Estimates, from a fitted model

Inset: SmNiAsO; ML-estimated Debye temperature = 289 K.

Lab notebook, p. 12: Al2FePd, ML-estimated θ_D = 450 kelvins